TiRh3Ga2 (Pmmm), (103)-oriented surface
functional: ML-r2SCAN meta-GGA
surface energy: 1.7 J/m²

Cr3Te (Fm-3m), (310)-oriented surface
functional: ML-r2SCAN meta-GGA
surface energy: 0.7 J/m²